Estimated by a model fitted to DFT

{"formula": "monoclinic hafnium oxide", "case": "substitutional Nb on the Hf site complexed with substitutional Mn on the Hf site", "xc": "ML-estimated HSE06", "binding energy for Mn_Hf^-2 + Nb_Hf^-1 ⇌ (Mn_Hf-Nb_Hf)^-3 (positive = bound) [eV]": -0.23}
{"formula": "4H-silicon carbide", "case": "interstitial O complexed with substitutional Ti on the C site", "xc": "ML-predicted HSE06", "binding energy for Ti_C^0 + O_i^-2 ⇌ (Ti_C-O_i)^-2 (positive = bound) [eV]": 1.07}